ML-DFT-r2SCAN predicts that Sr<sub>8</sub>ZnGa<sub>5</sub>Ag<sub>3</sub>Te (I4/mmm) has a DOS at E<sub>F</sub> with SOC of 0.418 per eV per atom.
ML-DFT-r2SCAN predicts that a neutral zinc monovacancy in LiZr<sub>7</sub>Zn<sub>8</sub> (P4/mmm) (under zinc-rich conditions) has a net moment change of 0.00 μB.
ML-DFT-r2SCAN predicts that Ca8PtZn2 (C2/m) has a reflectance at 550 nm of 63.4 %.
ML-DFT-r2SCAN predicts that TiCuNiTe<sub>4</sub> (Pnma) has an energy change from FM to the most stable non-FM ordering of -2 meV per magnetic atom.
ML-r2SCAN shifted to the HSE06 gap gives CaBiAgSe<sub>3</sub> (P2<sub>1</sub>/m) a n<sub>∞</sub> of 3.11.
ML-DFT-r2SCAN predicts that rhombohedral K2UTe3O12 (No. 166) has a formation energy E<sub>f</sub> calculated with spin–orbit coupling (SOC) of -1.76 eV per atom.
ML-DFT-r2SCAN predicts that Pb<sub>2</sub>Mo (Fmmm) has a longitudinal elastic wave velocity (v<sub>l</sub>) of 3.06 km s⁻¹.
ML-DD-RSH-CAM gives a nitrogen-on-selenium substitution in CsSnSe<sub>3</sub> (P-1) (remark: further charges may be stable) a transition level ε(-/0) measured down from the CBM of 0.59 eV.
ML-DFT-r2SCAN gives a neutral silicon monovacancy in Ti<sub>5</sub>Si<sub>4</sub>Ru (P4/mmm) (under silicon-rich conditions) a net moment change of 0.00 μB.
ML-r2SCAN+rVV10 predicts that Ba<sub>2</sub>Au<sub>2</sub>Bi (Cmmm) has an electronic DOS g(E<sub>F</sub>) of 0.369 per eV per atom.
ML-DFT-r2SCAN gives Hf<sub>2</sub>Ti<sub>4</sub>Zn<sub>9</sub>Cu<sub>3</sub>Ni<sub>3</sub> (Pmmm) a magnetic moment of 0.001 μB per atom.
ML-r2SCAN with HSE06 band edges gives a bismuth monovacancy in Ac<sub>2</sub>Zr<sub>3</sub>Co<sub>3</sub>Bi<sub>3</sub>As<sub>2</sub> (F-43m) (remark: further charges may be stable) a transition level ε(-/0) measured down from the CBM of 0.31 eV.